Machine-learning estimates for known or invented materials (not calculations):

an ML model of a dielectric-dependent hybrid+SOC run on Bi0.5Y0.5LuO3/LaYO3 interface, coherently strained to (001)-oriented BaZr0.5Sn0.5O3 (remark: this method failed a lab check) finished: conduction band step from Y0.5Bi0.5LuO3 to LaYO3 = 1.83 eV
ML-r²SCAN+rVV10 run on Ti5Sb3P5N2 in P3, trigonal finished: heat of formation = -0.97 eV/atom
ML-DFT-r2SCAN run on MgV10Cu7 in C2/m, monoclinic finished: rigidity modulus = 55 GPa
ML-DFT-r2SCAN run on TmZn3Cu2Au3 in P-62m, hexagonal finished: Drude plasma frequency = 5.29 eV
ML-r²SCAN+rVV10 run on Ag(001)/LiCl(001) interface (remark: this method failed a lab check) finished: ideal work of separation (W_sep) = 0.37 J m⁻²
ML-DFT-HSE06 run on Cs2KLi3I6 in P4_2/m, tetragonal finished: predicted bandgap energy = 4.98 eV
ML-r²SCAN+rVV10 run on CsCeAgSe3 in P2_1/m, monoclinic (remark: without LO-TO splitting) finished: top zone-centre optical mode = 211 cm⁻¹
ML-DFT-r2SCAN run on Ra2CrNpO6 in Fm-3m, cubic finished: hole effective mass = 5.6 m_0